Machine-learning estimates, not calculations

Compound; Functional; Remark; Work of separation [J/m²]
hafnium(10-10) on yttrium platinum antimonide (100); ML-estimated r²SCAN+rVV10; this method failed a lab check: work of separation; 2.58
aluminum antimonide (100) on strontium sulfide (100); ML-estimated r²SCAN+rVV10; -; 0.77
niobium tetratelluride (100) on AgScSe2(10-10); ML-estimated r²SCAN+rVV10; this method failed a lab check: work of separation; 0.29
Pm-3m HoRh(111) on I4/mmm MoSi2(101); ML-estimated r²SCAN+rVV10; -; 3.94
HfRu(110) on SrAgP(10-10); ML-estimated r²SCAN+rVV10; this method failed a lab check: work of separation; 1.72
dicobalt silicide (100) on titanium disilicide (010) (Cmcm); ML-estimated r²SCAN+rVV10; -; 5.6
Fd-3m Gd2Ti2O7(110) on Pa-3 MgTe2(110); ML-estimated r²SCAN+rVV10; -; 0.63
hafnium(10-11) on nickel bromide (0001); ML-estimated r²SCAN+rVV10; this method failed a lab check: work of separation; 0.59
vanadium(111) on PdCoO2(0001); ML-estimated r²SCAN+rVV10; -; 5.44
Ca2ZnN2(001) on copper vanadium selenide (100); ML-estimated r²SCAN+rVV10; -; 1.14
Fm-3m Ni(100) on P-4m2 InGaP2(001) [zincblende (100)]; ML-estimated r²SCAN+rVV10; this method failed a lab check: work of separation; 3.43
Pm-3m YbIn(110) on Pm-3n Nb3Au(110); ML-estimated r²SCAN+rVV10; -; 3.17